ML-r²SCAN predicts that crystalline Rh3W on amorphous ZrO2 (remark: a learned potential made the glass; this method failed a lab check) has an effective work function of 4.45 eV.

ML-r²SCAN+rVV10 with HSE06 band edges predicts that Ag(001) on BeAl2O4(100) (olivine structure) has an n-type barrier height of 5.27 eV.